Estimated by a model fitted to DFT

We ran ML-HSE06 on the -1 state of diffusing As interstitials in SiC (P63mc) (4H) and found that its energy barrier for diffusion (excluding formation) is 1.95 eV.